Estimated by a model fitted to DFT

With estimated r2SCAN+rVV10, we obtain for the orthorhombic Pt2Ge3 (100)/tetragonal NbP (101) interface a work of separation of 3.5 J/m².
Calculations on the hexagonal Ru (0001)/tetragonal TiAlN2 (110) [rock salt (100)] interface with estimated r2SCAN+rVV10 yield a work of separation of 2.8 J/m².
With estimated r2SCAN+rVV10, we obtain for P4/nmm PrOBr(001) on P4/nmm AcOBr(001) a work of separation of 0.6 J/m².
Calculations on the hexagonal SrPd5 (10-10)/tetragonal WSi2 (001) interface with estimated r2SCAN+rVV10 yield a work of separation of 4.2 J/m².
With estimated r2SCAN+rVV10, we obtain for Na(110) on SrO(001) (rock salt structure) (remark: this method failed a lab check: a work of adhesion's change between two substrates) a work of separation of 0.4 J/m².
Calculations on the hexagonal NiAs (10-11)/wurtz-stannite Cu2MgSiS4 (110) interface with estimated r2SCAN+rVV10 (remark: this method failed a lab check: work of separation) yield a work of separation of 0.8 J/m².
Calculations on the rhombohedral PtTe (0001)/cubic CeO2 (111) interface with estimated r2SCAN+rVV10 (remark: this method failed a lab check: work of separation) yield a work of separation of 0.6 J/m².
Calculations on P63mc CdBr2(0001) [4H polytype] on Pm-3m TlCl(110) with estimated r2SCAN+rVV10 yield a work of separation of 0.2 J/m².